At the ML-r2SCAN+rVV10 level, Na3ScBi2Te6 (C2/m) shows an energy separation between the two lowest conduction bands of 0.09 eV.
At the ML-r²SCAN level, Eu2Hg4Ir6Ru3Au3 (C2/m) shows a width of the energy range where the principal components of Re ε differ in sign of 0.000 eV.
According to ML-r²SCAN, orthorhombic ZrTi3C2 (Amm2) has an interband contribution to ε_2 at 0.75 eV of 26.9.
At the ML-r2SCAN + spin-orbit coupling level, Ca2PaPuO8 (Cmmm) shows a spin-splitting energy ΔE (VB) of 0.00 meV.
At the ML-r²SCAN level, tetragonal TaNiRhPt (I-4m2) shows a 450 nm reflectance of 56.9 %.
According to ML-r²SCAN, orthorhombic FePu2N4H2 (Pnnm) has a zero-point energy of 109 meV atom⁻¹.
According to ML-r2SCAN+rVV10 shifted to the HSE06 gap, monoclinic Ge18H12F6O4Sr (C2) has a long-wavelength Δn of 0.140.
At the ML-r²SCAN level, monoclinic GaAl3P4 (P21/c) shows a highest infrared intensity among the vibrational modes of 1101 km/mol.
At the ML-r2SCAN shifted to the HSE06 gap level, hexagonal CaBe3Se2S2 (P-62c) shows a direct absorption edge (α = 1 μm⁻¹) of 4.20 eV.
According to ML-r²SCAN, RbLaZrO4 (P-421m) has a volume of 17.0 Å³ per atom.
According to ML-r2SCAN shifted to the HSE06 gap + spin-orbit coupling, rhombohedral RbYPo2 (R-3m) has an estimated optical absorption onset relative to E_g of 0.680 eV.
At the ML-r²SCAN level, orthorhombic Sr2GaZrS5 (Cmc21) shows a universal anisotropy factor A_U of 0.58.
According to ML-r²SCAN, trigonal Mg2Pt12Si7 (P-3) has a minimum unscreened ħω_p over polarizations of 2.69 eV.
According to ML-r²SCAN, Sr2PtIrN2 (Pmmm) has a cohesive energy of the solid of 5.04 eV/atom.
According to ML-r2SCAN+rVV10, monoclinic La6GaAs5 (C2/m) has a ρ_calc of 6.00 g/cc.
According to ML-r²SCAN, Zn7In14Co3Ge (Cmmm) has an interband contribution to ε_2 at 5 eV of 3.78.
According to ML-r²SCAN, tetragonal Hf2Zr4Si3Sn2Ge (P4/mmm) has a small-sphere absorption in water over the 700–1350 nm range of 5.10 μm²/μm³.
At the ML-r2SCAN+rVV10 level, orthorhombic BiY4Se6 (Cmcm) shows a ρ_calc of 5.88 g/cc.
According to ML-r²SCAN, Ti5MnZn3CoCu6 (R-3m) (remark: probably metallic, and in good metals electrons carry most of the heat) has a κ_min of 1.08 W/(m K).
At the ML-r²SCAN level, cubic ZrOS shows an estimated volume deformation potential of the minimum direct band gap of -0.29 eV.
According to ML-r²SCAN, YCuOTe (P4/nmm) has a vibrational frequency with the highest IR intensity of 373 1/cm.
According to ML-r²SCAN, monoclinic Cd2Te3O8(001) surface (C2/c) (from the bulk band edges) has an E_vac − E_CBM of 2.40 eV.
At the ML-r2SCAN with HSE06's shift level, glassy TaZrTiOx (Ta:Zr:Ti = 78:15:7) (remark: a learned potential made the glass; this method failed a lab check) shows a refractive index at a wavelength of 633 nm of 2.135.
At the ML-r2SCAN+rVV10 and r2SCAN level, tetragonal RbHfAlBi2Te7 (I-4) shows a sum of IR intensities of 2960 km/mol.